| formula | symmetry | method | vibrational Helmholtz energy A_vib at 200 K [meV/atom] |
|---|---|---|---|
| NaAl₃O₅ | C2/c, No. 15 | ML-DFT (r2SCAN) | 78.1 |